Rough figures, taken from calculations and perturbed at random.

In the case of Ag migration by the interstitial mechanism in Ge (Fd-3m, diamond-cubic, charge +1), the migration barrier for 3D percolation from approximate HSE06 is 1.0 eV.
Density functional theory with approximate HSE06+SOC puts the segregation energy relative to the bulk for Sb_Si at the a-Ti0.50Si0.50/Si contact (plane 4, site 3, 4 Si neighbours, sample 7) at about -0.53 eV.
The table lists the approximate r2SCAN+rVV10 with HSE06 band edges CBO (CdS − Sr3Sn2O7) for F-43m CdS(100) on Cmcm Sr3Sn2O7(100) as -0.87 eV.
Next is an Y–Sr defect pair (Y_Hf–Sr_Hf) in ferroelectric orthorhombic hafnium(IV) oxide, where approximate HSE06 puts the metastable trap level Et − Ev (−/2−) at about 1.66 eV.
Our approximate r2SCAN+rVV10 with HSE06 band edges estimate of the p-type Schottky barrier height for Fm-3m Pt (100)/Cmc21 Ca3Ti2O7 (100) (remark: this method failed a lab check: a barrier's change between two metals on one substrate) is 3.12 eV.
In this work, the highest saddle-point energy for solute jumps for Zn migration by the vacancy mechanism in BN (F-43m, zinc-blende, on B's site, paired with a vacancy of B, charge -4) (remark: The guest and the vacancy have formal charges of one sign, so they may repel, and be kept together only by the definition) at the approximate HSE06 level is about 1.20 eV.
The value we adopt for the approximate r²SCAN 3D migration energy Em (upper bound) of vacancy-mediated Hf diffusion on the Ti sublattice in rutile titanium(IV) oxide (net charge -4) is 2.8 eV.
The CBO (In0.0625Al0.9375As0.5P0.5 − In0.0625Al0.9375As) obtained with approximate HSE06+SOC for the junction between In0.0625Al0.9375As and In0.0625Al0.9375As0.5P0.5 on a (001) GaAs substrate is about -0.24 eV.
Evaluating the n-type Schottky barrier height for Cr3Ga on 6H-SiC(0001) (remark: this method failed its lab check) with approximate r2SCAN with HSE06 band edges gives 1.18 eV.
Applied to P-3m1 Ge2Sb2Te5 (0001) on P-3m1 MgAl2C2 (0001), approximate r2SCAN+rVV10 with HSE06 band edges gives the VBO (Ge2Sb2Te5 − MgAl2C2) as about -0.01 eV.
For the VBO (Mo0.25W0.75S2 − SnSe2) of SnSe2 on Mo0.25W0.75S2 (remark: this method failed a lab check: barrier for holes), approximate r2SCAN+rVV10 with HSE06 band edges yields 0.42 eV.
When a Ge–C defect pair (Ge_Zr–C_O) in monoclinic zirconium(IV) oxide is treated with approximate r²SCAN, the lowest obtained energy ΔE_min at 4.94 Å defect spacing and charge -2, measured from the closest-pair configuration is about 1.38 eV.
Method: approximate PBE0; property: trap level Et − Ev (2+/0); structure: F on O's site next to Ge on Al's site in α-Al2O3 (R-3c); value: about 4.60 eV.
With approximate r²SCAN, the E_seg per defect for the Co Σ17(410) GB with F interstitials at both site 1 and site 3 is about -2.73 eV.
